{"compound": "CaLa2Sn2", "space_group": "P4/mbm", "method": "ML-r2SCAN", "elastic constant C33 [GPa]": 89}
{"compound": "trigonal Nb2CSeS", "space_group": "P321", "method": "ML-r2SCAN+rVV10", "elastic constant C33 [GPa]": 71}
{"compound": "Au6SnSb", "space_group": "I4/mmm", "method": "ML-r2SCAN", "elastic constant C33 [GPa]": 145}
{"compound": "IrAs", "space_group": "Pnma", "method": "ML-r2SCAN", "elastic constant C33 [GPa]": 290}
{"compound": "La8CoPt2", "space_group": "C2/m", "method": "ML-r2SCAN", "elastic constant C33 [GPa]": 50}
{"compound": "rhombohedral TiCr2CuO6", "space_group": "R3", "method": "ML-r2SCAN+U", "elastic constant C33 [GPa]": 290}
{"compound": "triclinic AlMg2PO6", "space_group": "P-1", "method": "ML-r2SCAN+U", "elastic constant C33 [GPa]": 298}
{"compound": "Ti5N4O", "space_group": "C2/m", "method": "ML-r2SCAN", "elastic constant C33 [GPa]": 501}
{"compound": "orthorhombic PdMgCa", "space_group": "Imma", "method": "ML-r2SCAN", "elastic constant C33 [GPa]": 87}
{"compound": "tetragonal Ni2ErSi2", "space_group": "I4/mmm", "method": "ML-r2SCAN", "elastic constant C33 [GPa]": 249}
{"compound": "monoclinic Al4Au2La3", "space_group": "C2/m", "method": "ML-r2SCAN", "elastic constant C33 [GPa]": 115}
{"compound": "Co4Zn3Ge", "space_group": "Pmmm", "method": "ML-r2SCAN", "elastic constant C33 [GPa]": 236}
{"compound": "triclinic ordered Al4Si2.5Sn0.5Ru", "space_group": "P1", "method": "ML-r2SCAN", "elastic constant C33 [GPa]": 203}
{"compound": "trigonal Y21Ge2Mo3Rh14Au7", "space_group": "P3m1", "method": "ML-r2SCAN", "elastic constant C33 [GPa]": 155}
{"compound": "triclinic C20H22CdP8O6", "space_group": "P-1", "method": "ML-r2SCAN+rVV10", "elastic constant C33 [GPa]": 27}
{"compound": "orthorhombic RuReCeB6", "space_group": "Imm2", "method": "ML-r2SCAN", "elastic constant C33 [GPa]": 515}